{"compound": "Ba3HfSe5", "space_group": "No. 130", "method": "ML-r2SCAN", "ε_elec from r2SCAN": 5.58}